The ML-estimated lattice parameter shown by Ti2FeSO6 (space group No. 146) is 7.1 Å.
BaFe2Sb2 has an ML-estimated Debye temperature θ_D that is 209 kelvins.
For NaGeVO5: ML-estimated fundamental gap ≈ 2.15 eV
Does anyone have the ML-estimated ΔH_f of Sr3GaS4Br handy?
It's -2.07 eV/atom.
The room-temperature ML-estimated band gap of Ba0.7Sr0.3HfN2 is 1.6 eV.
So the ML-estimated heat of formation of Cu2MnS is -0.42 eV/atom.
For Hf0.03Zr0.97MnSb2, the room-temperature ML-estimated Debye temperature is 266 K.
At room temperature, KTe2 has an ML-estimated melting point T_m of 875 kelvins.
The ML-estimated bulk modulus of Nb5Sn4 is 140 gigapascals.
Chapter 3 focuses on Na2ScPbF7, with an ML-estimated average volume per atom of 14.57 Å³ per atom.
The ML-estimated lattice thermal conductivity exhibited by Y(AgSe)3 is 1.85 W/(m K).
The ML-estimated energy gap of Pb0.94Ba0.06Te0.6Se0.35S0.05 has a value of 0.46 eV.
The room-temperature ML-estimated lattice constant in SrFeCo2O6 (No. 225) is 4.502 Å.
As a reference point, Sr4ZrN4 has an ML-estimated band gap of 1.68 electron-volts.
Key facts about MnIr2O4
• ML-estimated fundamental gap: 3.03 eV
Key facts about La2ZnSnO6
• ML-estimated static dielectric constant: 28